Machine-learning estimates, not calculations

Compound & Method & Remark & Result \\
\hline
I4/mmm HfH$_2$ (112) with a R$\bar{3}$m PtTe (0001) overlayer & surrogate r²SCAN+rVV10 & - & ideal work of separation (W$_{sep}$) 1.46 J/m2 \\
F$\bar{4}$3m InP (111)A with a P4/mmm MnPd (110) overlayer & surrogate r²SCAN+rVV10 & this method failed a lab check: work of separation & ideal work of separation (W$_{sep}$) 1.99 J/m2 \\
P4/mcc NbTe4(111) on Pm-3m ScPt(111) & surrogate r²SCAN+rVV10 & - & ideal work of separation (W$_{sep}$) 2.25 J/m2 \\
Pnma IrSi (101) with a Fm$\bar{3}$m Ni (100) overlayer & surrogate r²SCAN+rVV10 & - & ideal work of separation (W$_{sep}$) 4.15 J/m2 \\
P2$_1$/c Ba$_3$P$_{14}$ (010) with a P4$_2$/mnm MnF$_2$ (100) overlayer & surrogate r²SCAN+rVV10 & - & ideal work of separation (W$_{sep}$) 0.47 J/m2 \\
P4mm BaTiO3(110) on Pnnm InS(101) & surrogate r²SCAN+rVV10 & - & ideal work of separation (W$_{sep}$) 0.67 J/m2 \\
Fm$\bar{3}$m Rb$_2$Se (110) with an I4$_1$md TaAs (103) overlayer & surrogate r²SCAN+rVV10 & this method failed a lab check: work of separation & ideal work of separation (W$_{sep}$) 0.68 J/m2 \\
P$\bar{6}$m2 WN (10$\bar{1}$0) with a Fm$\bar{3}$m Ag (100) overlayer & surrogate r²SCAN+rVV10 & - & ideal work of separation (W$_{sep}$) 1.38 J/m2 \\
Pnnm CrB4(101) on P4/mmm NbIr(110) & surrogate r²SCAN+rVV10 & - & ideal work of separation (W$_{sep}$) 5.36 J/m2 \\
P6$_3$/mmc Hf (0001) with a P4/mmm FePt (001) overlayer & surrogate r²SCAN+rVV10 & - & ideal work of separation (W$_{sep}$) 5.72 J/m2 \\
Pnma BaCu$_2$Se$_2$ (100) with an I4$_1$/amd Mo$_2$N (001) overlayer & surrogate r²SCAN+rVV10 & this method failed a lab check: work of separation & ideal work of separation (W$_{sep}$) 2.15 J/m2 \\
P$\bar{3}$m1 Ni$_2$In$_3$ (10$\bar{1}$0) with a Cmcm ScGe (111) overlayer & surrogate r²SCAN+rVV10 & - & ideal work of separation (W$_{sep}$) 2.2 J/m2 \\
Pm-3m YPt3(111) on P63/mmc AgCoO2(0001) & surrogate r²SCAN+rVV10 & this method failed a lab check: work of separation & ideal work of separation (W$_{sep}$) 2.83 J/m2 \\
R$\bar{3}$m KPrO$_2$ (10$\bar{1}$4) with a P2$_1$/c La$_2$SiO$_5$ (100) overlayer & surrogate r²SCAN+rVV10 & - & ideal work of separation (W$_{sep}$) 1.11 J/m2 \\
Fm$\bar{3}$m Pd (111) with a Pm$\bar{3}$m HoRh (100) overlayer & surrogate r²SCAN+rVV10 & - & ideal work of separation (W$_{sep}$) 4.33 J/m2 \\
R$\bar{3}$m Ba$_2$PCl (10$\bar{1}$4) with a Fm$\bar{3}$m VN (100) overlayer & surrogate r²SCAN+rVV10 & this method failed a lab check: work of separation & ideal work of separation (W$_{sep}$) 0.76 J/m2 \\
In$_2$O$_3$ (0001) (corundum type)/La (001) interface & surrogate r²SCAN+rVV10 & this method failed a lab check: a work of adhesion's change between two substrates & separation work 3.23 J/m2 \\
I4/mmm Sr4P2O(101) on P21 Te2O5(001) & surrogate r²SCAN+rVV10 & - & ideal work of separation (W$_{sep}$) 1.2 J/m2 \\
Fm$\bar{3}$m Pd (110) with a Cmce Ga (100) overlayer & surrogate r²SCAN+rVV10 & - & ideal work of separation (W$_{sep}$) 4.33 J/m2 \\
F$\bar{4}$3m ZnS (110) with a Fd$\bar{3}$m LuRh$_2$ (100) overlayer & surrogate r²SCAN+rVV10 & this method failed a lab check: work of separation & ideal work of separation (W$_{sep}$) 1.92 J/m2 \\
I4/mmm Pt$_2$Si (101) with a Pm$\bar{3}$m PrCd (110) overlayer & surrogate r²SCAN+rVV10 & - & ideal work of separation (W$_{sep}$) 2.91 J/m2 \\
P6$_3$/mmc Na$_3$P (0001) with an Ibam V$_6$Si$_5$ (110) overlayer & surrogate r²SCAN+rVV10 & this method failed a lab check: work of separation & ideal work of separation (W$_{sep}$) 1.07 J/m2 \\
F$\bar{4}$3m InSb (100) with a Pnma Pd$_3$B (110) overlayer & surrogate r²SCAN+rVV10 & this method failed a lab check: work of separation & ideal work of separation (W$_{sep}$) 2.04 J/m2 \\
Pm-3m LaZn(110) on Im-3m K(110) & surrogate r²SCAN+rVV10 & - & ideal work of separation (W$_{sep}$) 0.54 J/m2 \\